Surrogate-model predictions

We ran ML-predicted r2SCAN+rVV10 on a film of tetragonal MoSi₂(001) on tetragonal BaHfN₂(001) (remark: this method failed a lab check: work of separation) and found that its work of separation is 0.9 J/m².

When Pm-3m ScPt(110) on Fm-3m Li3Sb(111) is calculated with ML-predicted r2SCAN+rVV10 (remark: this method failed a lab check: work of separation), the work of separation is 1 J/m².

When a film of cubic LaMg₂(100) on rhombohedral NaLuS₂(101̄4) is calculated with ML-predicted r2SCAN+rVV10 (remark: this method failed a lab check: work of separation), the work of separation is 0.7 J/m².

We ran ML-predicted r2SCAN+rVV10 on a film of monoclinic Ta₆S(101̄) on hexagonal Ti₅Si₃(101̄0) and found that its work of separation is 4.3 J/m².